Calculated results with some random noise added

Formula & Symmetry & Case & Theory & Remark & Result \\
\hline
LaAlO3 & - & Ga_i carrying total charge +3, rhombohedral & approximate HSE06 & - & migration energy (along [1 2 -1]) 0.03 eV \\
GaP & - & interstitial Al in the +1 charge state, zinc-blende & approximate r2SCAN & - & long-range migration barrier (in all three dimensions) 1.1 eV \\
SnO & P4/nmm & chlorine migration by the interstitial mechanism, tetragonal, charge +1 & approximate HSE06 & - & migration energy (within the (0 0 1) plane) 1.3 eV \\
TiO2 & - & -5 state of vacancy-assisted Al on Ti sites (with V_Ti), anatase & approximate r2SCAN & The guest and the vacancy have formal charges of one sign, so they may repel, and be kept together only by the definition & diffusion barrier (within the (1 0 -1) plane) 2.53 eV \\